Estimated by a model fitted to DFT

P-3m1 PtTe2(0001) on Fm-3m PbS(111) / ML-estimated r2SCAN+rVV10 (remark: this method failed a lab check: work of separation) / ideal work of separation: 0.4 J m-2
face-centered cubic Ag(100)/rutile RuO2(100) junction / ML-estimated r2SCAN+rVV10 / ideal work of separation: 1.3 J m-2
cubic TiN(100)/tetragonal SrS2(112) junction / ML-estimated r2SCAN+rVV10 (remark: this method failed a lab check: work of separation) / ideal work of separation: 1 J m-2
hexagonal YCu5(0001)/rock-salt ThP(100) junction / ML-estimated r2SCAN+rVV10 / ideal work of separation: 2.2 J m-2
monoclinic Ba2Bi2O5(10-1)/cubic GeTe(111) junction / ML-estimated r2SCAN+rVV10 / ideal work of separation: 0.9 J m-2
P4/mmm Sr2Nb5O9(001) on P63mc KSnAs(10-10) / ML-estimated r2SCAN+rVV10 (remark: this method failed a lab check: work of separation) / ideal work of separation: 0.7 J m-2
WC-type MoP(10-10)/hexagonal PtSn(10-10) junction / ML-estimated r2SCAN+rVV10 / ideal work of separation: 1.5 J m-2
Cmcm CrB(021) on P213 PdGa(110) / ML-estimated r2SCAN+rVV10 / ideal work of separation: 3.9 J m-2
Sb(0001) on Bi2O3(010) (bismite structure) / ML-estimated r2SCAN+rVV10 (remark: this method failed a lab check: a work of adhesion's change between two substrates) / ideal work of separation: 0.3 J m-2
P6/mmm TiB2(0001) on Pm-3m Ti3AlN(110) / ML-estimated r2SCAN+rVV10 / ideal work of separation: 6.6 J m-2
orthorhombic SrSn(001)/rhombohedral RbLuO2(0001) junction / ML-estimated r2SCAN+rVV10 (remark: this method failed a lab check: work of separation) / ideal work of separation: 0.3 J m-2
niobium monoxide-structured NbO(110)/TiAl(101) interface / ML-estimated r2SCAN+rVV10 (remark: this method has passed no lab check, and failed one on pairs that react) / ideal work of separation: 3.2 J m-2
cubic ScF3(110)/rhombohedral SmSI(0001) junction / ML-estimated r2SCAN+rVV10 / ideal work of separation: 0.2 J m-2
orthorhombic Mo2C(010)/tetragonal CuGaSe2(101) junction / ML-estimated r2SCAN+rVV10 (remark: this method failed a lab check: work of separation) / ideal work of separation: 2.5 J m-2
rhombohedral Ni3S2(10-11)/α-NdB3O6(10-1) junction / ML-estimated r2SCAN+rVV10 (remark: this method failed a lab check: work of separation) / ideal work of separation: 0.5 J m-2
hexagonal Pd2Si(11-21)/hexagonal Pt2Ge(11-21) junction / ML-estimated r2SCAN+rVV10 / ideal work of separation: 3.3 J m-2